formula; space group; case; method; result
Sr₃Y₄Pd₄; Immm, #71; -; ML-r2SCAN; elastic tensor component C12 38 GPa
MgAl₄O₇; Cmcm, #63; -; ML-r2SCAN; phonon free energy at 1000 K -131 meV per atom
HfTa₅Ru₆; Cmmm, #65; -; ML-r2SCAN; Young's modulus of elasticity 220 GPa
C₁₄H₁₈N₂O₅; P1̄, #2; -; ML-r2SCAN+rVV10 shifted to the HSE06 gap; n(0) 1.72
CaSeO₄; Cmce, #64; -; ML-r2SCAN with spin–orbit coupling; linear-in-k valence-band spin-splitting parameter 0.0000 eV Å
SrSiTeO₆; P1̄, #2; -; ML-r2SCAN; me* (DOS) 0.63 m_e
SrCu₂(YO₃)₂; I4̄2m, #121; at 300 K; ML-r2SCAN; percentage of lattice thermal conductivity from wave-like tunnelling 18.8
tetragonal yttrium disilicide (101)/cubic NbRuSb (100); -; -; ML-r2SCAN+rVV10; closest atomic contact across the interface 2.39 Å
Mo11H16BNO4; C2/c; -; ML-r2SCAN+rVV10 shifted to the HSE06 gap; direct absorption edge (α = 10 μm⁻¹) 1.77 eV
Ag₂WSe₂S₂; P4₂/m, #84; -; ML-DD-r2SCANH with spin-orbit coupling; DD-r2SCANH minimum direct gap minus fundamental gap 0.358 eV
MgAg6Ga5; C2/m; -; ML-r2SCAN; elastic tensor component C44 23.2 GPa
TlScF4; C2/c; -; ML-r2SCAN shifted to the HSE06 gap; direct absorption edge (α = 1 μm⁻¹) 5.79 eV